Rough figures, taken from calculations and perturbed at random.

Checked the approximate r2SCAN+rVV10 unrelaxed work of separation for the Ir(111)/ML MoTe₂ junction and got 1.94 J/m².
The short answer is that the approximate HSE migration barrier (along [1 0 0]) for Sn migration by the interstitial mechanism in HfO2 (Pca21, polar orthorhombic, charge 0) is about 1.83 eV.
For the binding energy (positive if they attract) (between neutral defects) of the (Ag_Cd–Cl_Te) defect complex in zinc blende cadmium(II) telluride, approximate HSE yields about 1.76 eV.
When interstitial chlorine at the interface of Si₀.₇₅Ge₀.₂₅ grown on (110)-oriented silicon (1.19×10¹⁴ cm⁻²) (remark: the alloy is an ordered stand-in) is treated with approximate HSE, the segregation energy (from the interior of Si0.75Ge0.25) is about 0.04 eV.
The entry for the interface of Ge₀.₄₆₈₇₅Si₀.₅₃₁₂₅ with Ge, (110) orientation, at the in-plane lattice constant of Ge records the approximate HSE06 + SOC electron barrier from the first layer into the second as 0.30 eV.
